Approximate values from a learned model

Ba2Ca6MgAs6C9 (space group Pmmn)
functional: ML-r²SCAN
bulk modulus: 59 GPa

Ir2Ba3Si4 (space group No. 92)
functional: ML-r²SCAN
bulk modulus: 70 GPa

AsV(Si2O7)2 (space group P1)
functional: ML-r²SCAN+U
bulk modulus: 41.5 GPa

Ba3In2P4 (space group No. 58)
functional: ML-r²SCAN
bulk modulus: 41.7 GPa